Predictions of a model fitted to DFT for materials that may not exist (not calculations)

ML-r2SCAN run on TlRh(BO3)2 in R-3 finished: cohesive energy Ec = 5.42 eV per atom
ML-r2SCAN + SOC run on Ba1 Bi1 Cu1 Se5 Si1 in No. 55 finished: valence-band spin splitting = 0.00 meV
ML-r2SCAN run on Ge1 S3 Y4 in No. 139 finished: interband ε2 at 5 eV = 5.43
ML-r2SCAN run on Ga2 O5 in No. 12 finished: average volume per atom = 11.6 Å³/atom
ML-r2SCAN+rVV10 shifted to the HSE06 gap run on CsLi2GdBr6 in R3 finished: ordinary refractive index at 589 nm = 1.74
ML-r2SCAN run on Mo15 Ru5 Zn4 in No. 12 finished: ρ = 10.3 g/cm³
ML-r2SCAN+rVV10 and r2SCAN run on Al1 As1 Ga2 Se3 in No. 119 finished: absolute value of the hydrostatic piezoelectric modulus dh = 0.22 pC/N
ML-r2SCAN+U+rVV10 run on Cl12 Co1 Fe1 Zr2 in No. 9 finished: maximum spin moment within an atomic sphere = 3.62 μ_B
ML-r2SCAN+rVV10 run on film of CaO(100) (Fm-3m) on Tb2O2Te(102) (I4/mmm) finished: shortest nearest-neighbor distance across the interface = 2.31 Å
ML-r2SCAN+rVV10 run on Ag2 Nb1 O6 Ta1 in No. 146 finished: tensile modulus = 101 GPa
ML-r2SCAN run on Ni1 P4 in No. 14 finished: dip position in the reflection spectrum = 624 nm
ML-r2SCAN with HSE06 band edges run on CaSnO3 in Pnma, Br on O's site (remark: further charges may be stable) finished: (0/+1) thermodynamic transition level below the conduction band edge = 0.00 eV
ML-r2SCAN run on Ag2MgSnSe4 in C2, neutral Se vacancy, Se-rich finished: formation energy before relaxation = 2.92 eV
ML-r2SCAN with HSE06 band edges run on Al1 Cu2 O4 Sc1 in No. 164, Al antisite on the Sc site (Al_Sc), optimal growth conditions for forming the defect (remark: further charges may be stable) finished: charge-state +1 formation energy (EF at the VB maximum) = 0.17 eV
ML-r2SCAN run on Ba2CBi in P1, at 300 K finished: lattice thermal conductivity = 0.96 W/m·K
ML-r2SCAN shifted to the HSE06 gap run on Ca2 N1 Sb1 Sr1 in No. 221 finished: estimated offset of the absorption onset above the band gap = 0.036 eV